| formula | functional | remark | Schottky barrier to the conduction band [eV] |
|---|---|---|---|
| ScB<sub>2</sub>/ZnO (000-1) metal-semiconductor junction | ML-r²SCAN with HSE06 band edges | this method failed a lab check | -0.11 |
| Y<sub>2</sub>Au/Si (111) metal-semiconductor junction, with Y segregation | ML-r²SCAN with HSE06 band edges | this method failed a lab check | 0.26 |
| ScIr<sub>2</sub>/Si (111) metal-semiconductor junction, with O segregation | ML-r²SCAN with HSE06 band edges | this method failed a lab check | 0.55 |
| TiNi3 on SiGe(001) | ML-r²SCAN with HSE06 band edges | this method failed a lab check | 0.62 |
| Sc<sub>5</sub>Pb<sub>3</sub>/ZnO (000-1) metal-semiconductor junction | ML-r²SCAN with HSE06 band edges | this method failed a lab check | -0.12 |
| V<sub>3</sub>Pt/β-Ga<sub>2</sub>O<sub>3</sub> (001) metal-semiconductor junction | ML-r²SCAN with HSE06 band edges | this method failed a lab check | 0.05 |
| Hf<sub>2</sub>Au/4H-SiC (0001) metal-semiconductor junction | ML-r²SCAN with HSE06 band edges | this method failed a lab check | 1.21 |
| PtGa<sub>2</sub>/Si (001) metal-semiconductor junction | ML-r²SCAN with HSE06 band edges | this method failed a lab check | 0.72 |
| Ca<sub>2</sub>In/SiGe (110) metal-semiconductor junction | ML-r²SCAN with HSE06 band edges | this method failed a lab check | 0.67 |
| NiP/GaAs (001) metal-semiconductor junction | ML-r²SCAN with HSE06 band edges | this method failed a lab check | 0.73 |
| LaOs<sub>2</sub>/SiGe (110) metal-semiconductor junction | ML-r²SCAN with HSE06 band edges | this method failed a lab check | 0.65 |
| NbIr/6H-SiC (000-1) metal-semiconductor junction | ML-r²SCAN with HSE06 band edges | this method failed a lab check | 0.92 |
| YS/β-Ga<sub>2</sub>O<sub>3</sub> (001) metal-semiconductor junction | ML-r²SCAN with HSE06 band edges | this method failed a lab check | -0.05 |
| HfSi2 on α-Ga2O3(0001) | ML-r²SCAN with HSE06 band edges | this method failed a lab check | 0.13 |
| Ta<sub>2</sub>Co/β-Ga<sub>2</sub>O<sub>3</sub> (001) metal-semiconductor junction | ML-r²SCAN with HSE06 band edges | this method failed a lab check | -0.06 |
| SnP<sub>3</sub>/Ge (110) metal-semiconductor junction | ML-r²SCAN with HSE06 band edges | this method failed a lab check | 0.43 |
| CoAl/Si (111) metal-semiconductor junction | ML-r²SCAN with HSE06 band edges | this method failed a lab check | 0.50 |
| Zr<sub>5</sub>Ge<sub>3</sub>/Si (111) metal-semiconductor junction, with C segregation | ML-r²SCAN with HSE06 band edges | this method failed a lab check | 0.41 |
| TaCr<sub>2</sub>/InAlAs<sub>2</sub> (110) metal-semiconductor junction | ML-r²SCAN with HSE06 band edges | this method failed a lab check | 0.48 |
| PtSn<sub>2</sub>/CdS (10-10) metal-semiconductor junction | ML-r²SCAN with HSE06 band edges | this method failed a lab check | 0.33 |
| Ti<sub>3</sub>Au/Si (001) metal-semiconductor junction, with Er segregation | ML-r²SCAN with HSE06 band edges | this method failed a lab check; 4f levels left out | 0.23 |
| Pt<sub>2</sub>Ge/AlN (0001) metal-semiconductor junction | ML-r²SCAN with HSE06 band edges | this method failed a lab check | 3.07 |
| TiH2 on AlN(0001) | ML-r²SCAN with HSE06 band edges | this method failed a lab check | 1.96 |
| RhAs/CdSe (10-10) metal-semiconductor junction | ML-r²SCAN with HSE06 band edges | this method failed a lab check | 0.12 |
| ZrBi on AlGaN2(000-1) | ML-r²SCAN with HSE06 band edges | this method failed a lab check | 1.23 |
| ZrZn<sub>2</sub>/AlGaAs<sub>2</sub> (001) metal-semiconductor junction | ML-r²SCAN with HSE06 band edges | this method failed a lab check | 0.79 |
| AuSn/O-terminated diamond (111) metal-semiconductor junction | ML-r²SCAN with HSE06 band edges | this method failed a lab check | 4.10 |
| Mg2Au on Cd2SeTe(001) | ML-r²SCAN with HSE06 band edges | this method failed a lab check | -0.24 |
| YPd<sub>3</sub>/β-Ga<sub>2</sub>O<sub>3</sub> (-201) metal-semiconductor junction | ML-r²SCAN with HSE06 band edges | this method failed a lab check | -0.03 |
| YSi/CdTe (110) metal-semiconductor junction | ML-r²SCAN with HSE06 band edges | this method failed a lab check | -0.03 |
| LaIr<sub>2</sub>/AlN (10-10) metal-semiconductor junction | ML-r²SCAN with HSE06 band edges | this method failed a lab check | 3.21 |
| NbB on BeTe(110) | ML-r²SCAN with HSE06 band edges | this method failed a lab check | 1.62 |